Estimated by a model fitted to DFT

| crystal | method | remark | separation work [J/m²] |
|---|---|---|---|
| P-3m1 SiTe2(0001) on P-6m2 ZrTe(11-20) | estimated r2SCAN+rVV10 | - | 1.8 |
| TaN(11-20) (P-6m2) on an YRh2(110) (Fd-3m) substrate | estimated r2SCAN+rVV10 | - | 3.59 |
| Pm-3m PaIr3(100) on R-3m NaHoS2(10-14) | estimated r2SCAN+rVV10 | this method failed a lab check: work of separation | 1.84 |
| As2Se3(010) (P2_1/c) on a GeTe(100) (Fm-3m) substrate | estimated r2SCAN+rVV10 | - | 0.32 |
| WB(112) (I4_1/amd) on a ZrTe3(001) (P2_1/m) substrate | estimated r2SCAN+rVV10 | - | 1.18 |
| Pd2Si(10-10) (P-62m) on a Hf2Si(101) (I4/mcm) substrate | estimated r2SCAN+rVV10 | - | 3.88 |
| Al(110) (Fm-3m) on a ScRh3(110) (Pm-3m) substrate | estimated r2SCAN+rVV10 | - | 6 |
| Pm-3m TiIr3(100) on I41md NbP(001) | estimated r2SCAN+rVV10 | - | 5.48 |
| Pm-3m LaB6(111) on Pmn21 AgCu2PS4(110) | estimated r2SCAN+rVV10 | this method failed a lab check: work of separation | 0.89 |
| LaMg(100) (Pm-3m) on a Hf3Si2(100) (P4/mbm) substrate | estimated r2SCAN+rVV10 | - | 2.4 |
| Pm-3m PdCu3(111) on F-43m BP(110) | estimated r2SCAN+rVV10 | this method failed a lab check: work of separation | 2.55 |
| F-43m BeTe(111)B on P63mc PbI2(0001) [4H polytype] | estimated r2SCAN+rVV10 | - | 0.11 |
| V2GaC(0001) (P6_3/mmc) on a Cs2Se3(010) (Cmc2_1) substrate | estimated r2SCAN+rVV10 | this method failed a lab check: work of separation | 1.91 |
| Mo(110) (Im-3m) on a Bi2Te2S(0001) (R-3m) substrate | estimated r2SCAN+rVV10 | this method failed a lab check: work of separation | 1.7 |
| P-4m2 Ga2AsP(001) [zincblende (100)] on Pnma LaScO3(100) | estimated r2SCAN+rVV10 | - | 1.04 |
| Ac2O3(0001) (P-3m1) on a SiO2(001) (I-42d) substrate | estimated r2SCAN+rVV10 | - | 2 |
| NbTe4(100) (P4/mcc) on a CdTe(110) (F-43m) substrate | estimated r2SCAN+rVV10 | this method failed a lab check: work of separation | 0.34 |
| Pm-3m PdCu3(110) on P42/mnm SnO2(101) | estimated r2SCAN+rVV10 | this method failed a lab check: work of separation | 1.89 |
| CuSe2(010) (Pnnm) on a TiS2(0001) (P-3m1) substrate | estimated r2SCAN+rVV10 | this method failed a lab check: work of separation | 0.32 |
| Ta2C(01-11) (P-3m1) on a ScRh3(111) (Pm-3m) substrate | estimated r2SCAN+rVV10 | - | 4.24 |
| LaMg3(100) (Fm-3m) on a Hf3Al3C5(0001) (P6_3/mmc) substrate | estimated r2SCAN+rVV10 | - | 1.98 |
| I4/mmm SrGa4(101) on Fm-3m K2S(110) | estimated r2SCAN+rVV10 | this method failed a lab check: work of separation | 0.79 |
| Pnma NiSi(001) on Pbca HfO2(001) | estimated r2SCAN+rVV10 | this method failed a lab check: work of separation | 1.87 |
| YZn(110) (Pm-3m) on a ScPt(110) (Pm-3m) substrate | estimated r2SCAN+rVV10 | - | 2.31 |
| NiSb(0001) (P6_3/mmc) on a LiPb(11-20) (R-3m) substrate | estimated r2SCAN+rVV10 | - | 1.93 |
| SiS2(100) (Ibam) on a K3P(10-10) (P6_3/mmc) substrate | estimated r2SCAN+rVV10 | - | 0.34 |
| Cu3TaSe4(110) (P-43m) on a Rb2PtCl6(110) (Fm-3m) substrate | estimated r2SCAN+rVV10 | - | 0.35 |
| W(100) (Im-3m) on an IrGe4(10-11) (P3_121) substrate | estimated r2SCAN+rVV10 | - | 4.12 |
| Rh(111) (Fm-3m) on a Ta2C(0001) (P-3m1) substrate | estimated r2SCAN+rVV10 | - | 6.32 |
| P4/nmm Ta2Se(001) on P41212 SiO2(100) | estimated r2SCAN+rVV10 | this method failed a lab check: work of separation | 0.9 |
| Fm-3m ThP(100) on P4/mmm Ba2Nb5O9(001) | estimated r2SCAN+rVV10 | - | 2.04 |
| Pm-3m PdCu3(100) on Cmcm La3TaO7(001) | estimated r2SCAN+rVV10 | this method failed a lab check: work of separation | 1.13 |